Estimates for ideal, clean interfaces

crystal & functional & remark & work of separation (WoS) [J m-2] \\
\hline
rhombohedral Ga2O3(01-12)/orthorhombic Sr2Si(001) interface & surrogate r2SCAN+rVV10 & - & 1.8 \\
cubic ThN(100)/orthorhombic NdBO3(100) interface & surrogate r2SCAN+rVV10 & this method failed a lab check: work of separation & 1.68 \\